Al2SnO4 (space group Ama2), interstitial N
functional: an ML model of the study of a defect (r²SCAN, against HSE06's band edges, with one trapped carrier's self-interaction removed)
remark: further charges may be stable
ΔHf of the defect at EF = E_VBM + Eg/2 in its most favorable growth limit: 4.15 eV